Q: What does ML-r2SCAN with HSE06 band edges give for YPd3 on 4H-SiC(0001) (remark: this method failed a lab check)?
A: The hole barrier is 1.60 eV.

Q: What does ML-r2SCAN with HSE06 band edges give for TaNi3/ZnSe(001) (remark: this method failed a lab check)?
A: The hole barrier is 1.03 eV.

Q: What does ML-r2SCAN with HSE06 band edges give for ScPd2Ga/CdSe(10-10) (remark: this method failed a lab check)?
A: The hole barrier is 1.67 eV.

Task: estimate the ML-r2SCAN with HSE06 band edges result for TaV2/AlN(10-10) (remark: this method failed a lab check).
Answer: hole barrier 3.11 eV